Approximate values: calculated results with some random noise added.

[approximate r2SCAN meta-GGA] The unrelaxed work of separation for crystalline Pt on amorphous HfO2 with 7 O/nm² between them (remark: a learned potential made the glass) is 1.82 J/m².
In this work, the binding energy (positive if they attract) (C_O(+1) + Zr_Al(+1) → C_O–Zr_Al(+2)) for a Zr_Al-C_O pair in sapphire (alumina) at the approximate PBE0 level is -0.1 eV.
Note on Re in Mo at 600 K: segregation energy at the deepest site with approximate r2SCAN meta-GGA is about -0.70 eV.
Within approximate HSE06 + spin-orbit coupling, the electron barrier from the first layer into the second for the interface of In₀.₇₅Ga₀.₂₅As₀.₅₆₂₅Sb₀.₄₃₇₅ with InAlSb (In fraction 0.125), pseudomorphic on GaSb(001) comes to about 0.97 eV.
In this work, the hole barrier from the first layer into the second for the interface of InAlAs (In fraction 0.625) with In₀.₅Ga₀.₅As₀.₆₂₅Sb₀.₃₇₅, pseudomorphic on InP(001) at the approximate HSE06 + spin-orbit coupling level is -0.63 eV.
The metastable transition level above valence band (-2/-3) obtained with approximate r2SCAN meta-GGA for a Mg_Ti-Mg_Ti pair in tetragonal strontium titanate (I4/mcm) (remark: sensitive to the host's soft mode; the perfect host can distort, which the reference lacks; the host may rearrange around Mg_Ti–Mg_Ti(-2)) is about 0.1 eV.
For WSSe/Mo₀.₇₅W₀.₂₅Te₂ bilayer, the approximate r2SCAN+rVV10 with HSE06 band edges electron barrier from the lower sheet into the upper is about 0.5 eV.
If approximate HSE06 hybrid DFT is used for a Hᵢ-V_Al pair in aluminum nitride, the resulting transition level below conduction band (+1/0) is about 4.59 eV.
If you need the partition energy (inside In0.5Al0.5As less inside In0.5Ga0.5As) for phosphorus substituted for arsenic at the interface of In₀.₅Al₀.₅As grown on In₀.₅Ga₀.₅As(001) (1.44×10¹⁴ per cm²), approximate r2SCAN meta-GGA gives about -0.04 eV.
